At the ML-DFT (r2SCAN) level, Rh4PdSi5 [P4/mmm] shows an interband ε2 (3 eV) of 12.4. According to ML-DFT (r2SCAN), Ca5Bi2Ge5 [C2/m] has an interband ε2 (3 eV) of 15.5. According to ML-r²SCAN+rVV10, Cu3SiTe4 [I-42m] has an interband ε2 (3 eV) of 6.91. At the ML-DFT (r2SCAN) level, Y5Co2Si2 [Cmce] shows an interband ε2 (3 eV) of 12.0.